Estimated by a model fitted to DFT

| crystal | symmetry | system | method | remark | 0/-1 ionization level above the VBM [eV] |
|---|---|---|---|---|---|
| 4H-SiC | P63mc | As_C-Cd_Si complex | surrogate HSE06 | shallow levels aren't counted | 0.92 |